## RuCoNbSc2 [No. 123]
ML-r2SCAN meta-GGA results
reflectance at a wavelength of 650 nm: 54.5 %

## Bi4Zr3Pa [No. 59]
ML-r2SCAN+rVV10 results
reflectance at a wavelength of 650 nm: 52.0 %

## Ga2AuNi2 [No. 146]
ML-r2SCAN meta-GGA results
reflectance at a wavelength of 650 nm: 53.7 %

## Ni12SnSb3 [P4/mmm]
ML-r2SCAN meta-GGA results
reflectance at a wavelength of 650 nm: 67.1 %

## W2AgBa3O9 [No. 164]
ML-r2SCAN meta-GGA results
reflectance at a wavelength of 650 nm: 9.8 %

## Pd5Zr4Li [No. 64]
ML-r2SCAN meta-GGA results
reflectance at a wavelength of 650 nm: 60.2 %

## Sn3Rh9Y3P2 [No. 189]
ML-r2SCAN meta-GGA results
reflectance at a wavelength of 650 nm: 53.8 %

## Zr4CN5 [No. 160]
ML-r2SCAN meta-GGA results
reflectance at a wavelength of 650 nm: 26.9 %

## Ca2ZnIr2 [Immm]
ML-r2SCAN meta-GGA results
reflectance at a wavelength of 650 nm: 48.3 %

## BiSnPd3 [No. 8]
ML-r2SCAN meta-GGA results
reflectance at a wavelength of 650 nm: 61.7 %

## Pt4Zn3AgNi2 [No. 115]
ML-r2SCAN meta-GGA results
reflectance at a wavelength of 650 nm: 62.7 %

## Mg2Zr3Nb3SnSb [P-42m]
ML-r2SCAN meta-GGA results
reflectance at a wavelength of 650 nm: 53.3 %